These calculated values have been blurred a little, so none is exact

| Crystal | System | Method | Activation energy for migration (in all three dimensions) [eV] |
|---|---|---|---|
| SiC | Ar_i(0), 3C | approximate HSE06 | 1.79 |